Surrogate-model predictions for real and hypothetical materials (not first-principles results):

[ML-DFT-r2SCAN] Fe6NiNa [P4/mmm]: incompressibility = 107 GPa
[an ML model of a dielectric-dependent hybrid with spin–orbit coupling] junction between La0.5Bi0.5Al0.75Sc0.25O3 and PbHfxTi1−xO3 (x = 0.5), pseudomorphic on KNbO3(001) (remark: this method failed a lab check): conduction band step from La0.5Bi0.5Al0.75Sc0.25O3 to PbHf0.5Ti0.5O3 = -0.35 eV
[ML-r2SCAN, without spin-orbit coupling, over all directions] Zn2MoO5 [C2/c]: electron band mass = 1.66 m_e
[ML-DFT-r2SCAN] InSn14O10F11 [Immm]: electron band mass = 0.90 m_e
[an ML model of a dielectric-dependent hybrid with spin–orbit coupling] junction between β-AlxIn1−xGaO3 (x = 0.5) and β-(AlxGa1−x)2O3 (x = 0.25), pseudomorphic on β-Al0.25Ga1.75O3(010) (remark: this method failed a lab check): conduction band step from β-Al0.5In0.5GaO3 to β-Al0.5Ga1.5O3 = 0.64 eV
[ML-r2SCAN+rVV10] Al2BiP [P1], temperature: 300: isotropic average of the lattice thermal conductivity tensor at 300 K without isotopic disorder (phonon Boltzmann equation, r2SCAN meta-GGA) = 14.6 W/m·K
[ML-DFT-r2SCAN] GaBiAl2O6 [Pmc21], (100) face: IP = 5.81 eV
[ML-DFT-r2SCAN] SrYMgIn [F-43m]: intraband plasma frequency = 2.98 eV
[ML-r2SCAN+rVV10] Ag24RuP7Te32 [Cm]: incompressibility = 36.5 GPa
[ML-r2SCAN+rVV10] Ni2Hf3S6 [P31m]: formation energy per atom = -1.46 eV atom⁻¹
[ML-DFT-r2SCAN] Li2V2InSnP4O19 [P21/c]: hole effective mass = 16.5 m_e
[ML-r2SCAN+rVV10] Im-3m V(100) on F-43m ZnTe(110) (remark: this method failed a lab check): W_sep = 1.96 J m-2